ML-r²SCAN predicts that YNi2Al9 (P63/mmc) has a predicted E_g of 0.00 eV.

an ML model of a learned potential predicts that amorphous Ge10Te90 has a mass density ρ_m of 5.63 g/cm³.